Surrogate-model predictions

{"compound": "R-3m RbHoSe2(10-14) on F-43m InAs(110)", "method": "ML-estimated r2SCAN+rVV10", "work of separation (WoS) [J m⁻²]": 0.49}
{"compound": "tetragonal Hf2Si(001) with a cubic ScSb(100) overlayer", "method": "ML-estimated r2SCAN+rVV10", "work of separation (WoS) [J m⁻²]": 2.82}
{"compound": "B2 HoHg(110) with a marcasite-type NiSb2(110) overlayer", "method": "ML-estimated r2SCAN+rVV10", "work of separation (WoS) [J m⁻²]": 2.26}
{"compound": "orthorhombic YGe3(021) with a B2 LiTl(110) overlayer", "method": "ML-estimated r2SCAN+rVV10", "work of separation (WoS) [J m⁻²]": 1.27}
{"compound": "trigonal Ho2O2Se(01-11) with a face-centered cubic Au(111) overlayer", "method": "ML-estimated r2SCAN+rVV10", "remark": "this method failed a lab check: work of separation", "work of separation (WoS) [J m⁻²]": 0.91}
{"compound": "pyroxene-type BiGaO3(010) with a palmierite-type Ba3P2O8(0001) overlayer", "method": "ML-estimated r2SCAN+rVV10", "work of separation (WoS) [J m⁻²]": 0.6}
{"compound": "tetragonal K2MgH4(001) with a cubic TaIr3(111) overlayer", "method": "ML-estimated r2SCAN+rVV10", "remark": "this method failed a lab check: work of separation", "work of separation (WoS) [J m⁻²]": 0.72}
{"compound": "β-Mn-type Mo3Al2C(110) with a cubic YZn(110) overlayer", "method": "ML-estimated r2SCAN+rVV10", "work of separation (WoS) [J m⁻²]": 3.53}
{"compound": "cubic PbTiO3(100) with a body-centered cubic Ta(110) overlayer", "method": "ML-estimated r2SCAN+rVV10", "remark": "this method failed a lab check: work of separation", "work of separation (WoS) [J m⁻²]": 3.25}
{"compound": "rhombohedral perovskite LaCuO3(01-12) with a hexagonal Ti2AlC(0001) overlayer", "method": "ML-estimated r2SCAN+rVV10", "work of separation (WoS) [J m⁻²]": 8.73}
{"compound": "tetragonal TiAl3(001) with a fcc Cu(111) overlayer", "method": "ML-estimated r2SCAN+rVV10", "work of separation (WoS) [J m⁻²]": 3.48}
{"compound": "rhombohedral MoS2(0001) with a monoclinic Co2Al9(101) overlayer", "method": "ML-estimated r2SCAN+rVV10", "remark": "this method failed a lab check: work of separation", "work of separation (WoS) [J m⁻²]": 1.18}
{"compound": "hexagonal Tc(10-10) with a cubic ScPt(110) overlayer", "method": "ML-estimated r2SCAN+rVV10", "work of separation (WoS) [J m⁻²]": 3.74}
{"compound": "Fddd TiSi2(001) on P63/mmc LaSeF(0001)", "method": "ML-estimated r2SCAN+rVV10", "remark": "this method failed a lab check: work of separation", "work of separation (WoS) [J m⁻²]": 1.28}
{"compound": "cubic ZrB12(111) with a cubic Co2MnSi(111) overlayer", "method": "ML-estimated r2SCAN+rVV10", "work of separation (WoS) [J m⁻²]": 4.86}
{"compound": "cubic YSe(100) with an orthorhombic ZrGe2(010) overlayer", "method": "ML-estimated r2SCAN+rVV10", "work of separation (WoS) [J m⁻²]": 1.99}
{"compound": "orthorhombic CsCuO(010) with a marcasite-type NiSb2(101) overlayer", "method": "ML-estimated r2SCAN+rVV10", "remark": "this method failed a lab check: work of separation", "work of separation (WoS) [J m⁻²]": 0.49}
{"compound": "tetragonal KrF2(101) with a cubic TaN(100) overlayer", "method": "ML-estimated r2SCAN+rVV10", "remark": "this method failed a lab check: work of separation", "work of separation (WoS) [J m⁻²]": 5.01}
{"compound": "ζ-Fe2N-type W2C(111) with an orthorhombic Cu2GeTe3(010) overlayer", "method": "ML-estimated r2SCAN+rVV10", "work of separation (WoS) [J m⁻²]": 2.3}
{"compound": "cubic ZrIr3(100) with an orthorhombic Y3Ge5(001) overlayer", "method": "ML-estimated r2SCAN+rVV10", "work of separation (WoS) [J m⁻²]": 5.44}
{"compound": "C2/m CuAl(001) on I4/mmm La2BiO2(101)", "method": "ML-estimated r2SCAN+rVV10", "work of separation (WoS) [J m⁻²]": 1.52}
{"compound": "orthorhombic Sr3P4(010) with an orthorhombic PtSi(011) overlayer", "method": "ML-estimated r2SCAN+rVV10", "remark": "this method failed a lab check: work of separation", "work of separation (WoS) [J m⁻²]": 1.31}
{"compound": "cubic ZnTe(100) with a spinel ZnRh2O4(100) overlayer", "method": "ML-estimated r2SCAN+rVV10", "work of separation (WoS) [J m⁻²]": 1.66}
{"compound": "orthorhombic Ru5Si3(010) with an orthorhombic Pt2Ge3(100) overlayer", "method": "ML-estimated r2SCAN+rVV10", "work of separation (WoS) [J m⁻²]": 3.44}
{"compound": "orthorhombic BaCO3(001) with an orthorhombic NiSi(011) overlayer", "method": "ML-estimated r2SCAN+rVV10", "remark": "this method failed a lab check: work of separation", "work of separation (WoS) [J m⁻²]": 0.9}
{"compound": "tetragonal Mn2Au(110) with a hexagonal Ti2InN(0001) overlayer", "method": "ML-estimated r2SCAN+rVV10", "work of separation (WoS) [J m⁻²]": 3.69}
{"compound": "rhombohedral NdAlO3(10-14) with a rhombohedral MgTiO3(01-12) overlayer", "method": "ML-estimated r2SCAN+rVV10", "work of separation (WoS) [J m⁻²]": 1.63}
{"compound": "tetragonal CoSn2(100) with a hcp Er(10-11) overlayer", "method": "ML-estimated r2SCAN+rVV10", "work of separation (WoS) [J m⁻²]": 2.76}
{"compound": "P63/mmc Pt2Si3(0001) on Pbcn Mo2C(101)", "method": "ML-estimated r2SCAN+rVV10", "work of separation (WoS) [J m⁻²]": 3.58}
{"compound": "CsCl-type PrMg(111) with a β-DyH2(111) overlayer", "method": "ML-estimated r2SCAN+rVV10", "work of separation (WoS) [J m⁻²]": 1.32}
{"compound": "tetragonal WB(001) with an orthorhombic Ag3Sn(021) overlayer", "method": "ML-estimated r2SCAN+rVV10", "work of separation (WoS) [J m⁻²]": 2.12}
{"compound": "cubic TiIr3(110) with a CuAu-I-type MnPt(110) overlayer", "method": "ML-estimated r2SCAN+rVV10", "work of separation (WoS) [J m⁻²]": 4.61}